| formula | symmetry | method | estimated absorption edge offset above Eg [eV] |
|---|---|---|---|
| Ni5HfO4(BO3)2 | Pnma, No. 62 | ML-r2SCAN+U shifted to the HSE06 gap | 0.212 |
| K3Tl3As2Se3S3 | P3m1, No. 156 | ML-r2SCAN+rVV10 shifted to the HSE06 gap | 0.301 |